Estimates only: a machine-learned model predicted what each named method would give, and no value below is a calculation or measurement. Some random noise has been added.

For a complex of one Li atom in an interstitial position and Cd occupying one Sn site at nearest-neighbour separation in SnO, the ML-predicted HSE06 binding energy (drop in energy from two distant neutral defects to one neutral pair) is about 1.5 eV.
In this work, the complex binding energy (sum of the two neutral formation energies minus that of the neutral pair) for the first-neighbour pair formed by one Ag atom in place of a host Ca atom and the Al interstitial in fluorite CaF2 at the ML-predicted HSE06 level is 8.1 eV.
Note on the nearest-neighbour pair of Ge substituting for Al and the P_O substitutional defect in rhombohedral LaAlO3 (remark: all defects neutral): binding energy with ML-predicted HSE06 is about 4.3 eV.
The binding energy (drop in energy from two distant neutral defects to one neutral pair) obtained with ML-predicted HSE06 for the first-neighbour pair formed by the Pd_Cu substitutional defect and one Pt atom in an interstitial position in Cu2O is 1.5 eV.
When a complex of the Ti_i defect and substitutional As on the N site at nearest-neighbour separation in cubic BN is treated with ML-predicted HSE06, the defect-pair binding energy (all species neutral, positive for attraction) is about 1.6 eV.
Next is Ta occupying one Ti site paired with Mn occupying one Ti site at nearest-neighbour distance in TiO2 (I41/amd), where ML-predicted HSE06 puts the association energy (energy released on pairing, with all species neutral) at about 2.7 eV.
In this work, the defect-pair binding energy (all species neutral, positive for attraction) for a complex of Ba occupying one In site and the H-on-As substitution at nearest-neighbour separation in In0.5Ga0.5As, with In and Ga in alternate (001) planes (the real alloy is mostly random) at the ML-predicted HSE06 level is 2.1 eV.
For a pair of adjacent defects in monolayer MoSe2 comprising one Pd atom adsorbed on the sheet and an extra Cr atom on the monolayer, ML-predicted HSE06 gives the association energy (energy released on pairing, with all species neutral) as about 1.8 eV.
Here the binding energy (separated minus paired, all defects neutral) for a single Se atom replacing N in the first coordination shell of an extra Pd atom between lattice sites in β-Si3N4 is given by ML-predicted HSE06 as 0.90 eV.
The predicted defect binding energy (pair and separate parts all uncharged, positive means bound) for the first-neighbour pair formed by As occupying one Ga site and H occupying one Sb site in GaSb, using ML-predicted HSE06, is about 1.8 eV.
